Surrogate-model predictions

- Ag3Sn(100) with an IrGe4(0001) overlayer: ML-r²SCAN+rVV10 work of separation (WoS) 1.86 J m⁻²